Estimates, from a fitted model

ML-estimated transverse sound speed [mm/μs]:
Mn5Si0.32P0.68B2: 4.15
Ba3Cd3Se7: 1.84
Ba0.92Ni4Sb10.2Sn1.8: 2.39
P2GaHf: 2.93
Ta2NaF11: 1.68
W4N3: 3.32
EuZr2Cl10: 1.74
BaMnV2H2O8: 2.67